Estimates for ideal, clean interfaces

film of Y(0001) on N-terminated Ti3AlN(001) | surrogate r²SCAN+rVV10 (remark: this method has passed no lab check, and failed one on pairs that react) | work of separation 2.5 J/m²
FePd(001) (P4/mmm)/TiN(100) (Fm-3m) junction | surrogate r²SCAN+rVV10 | work of separation 3.6 J/m²
film of CuPd(110) on α-silicon nitride-structured Si3N4(0001) | surrogate r²SCAN+rVV10 (remark: this method failed its lab check) | work of separation 1.7 J/m²
film of Cd(0001) on Sn-terminated Ti2SnC(0001) | surrogate r²SCAN+rVV10 (remark: this method has passed no lab check, and failed one on pairs that react) | work of separation 1.2 J/m²
TaSi2(0001) (P6422)/MgB2(10-11) (P6/mmm) junction | surrogate r²SCAN+rVV10 | work of separation 2.9 J/m²
IrO2(110) (P42/mnm)/PtGe2(101) (Pnnm) junction | surrogate r²SCAN+rVV10 | work of separation 2.2 J/m²
CaI2(0001) (P-3m1)/BaTiO3(110) (P4mm) junction | surrogate r²SCAN+rVV10 | work of separation 0.3 J/m²
Im-3m Na(111) on P63/mmc Hf(10-11) | surrogate r²SCAN+rVV10 | work of separation 1.2 J/m²
HfN(100) (Fm-3m)/ZnSiN2(010) (Pna21) junction | surrogate r²SCAN+rVV10 (remark: this method failed a lab check: work of separation) | work of separation 2 J/m²
Pnma LaScO3(001) on C2/m Ga2O3(100) | surrogate r²SCAN+rVV10 | work of separation 1.1 J/m²
Fm-3m Ir(110) on Pnma NaMgF3(001) | surrogate r²SCAN+rVV10 (remark: this method failed a lab check: work of separation) | work of separation 0.9 J/m²
TiRu(100) (Pm-3m)/W(110) (Im-3m) junction | surrogate r²SCAN+rVV10 | work of separation 5.3 J/m²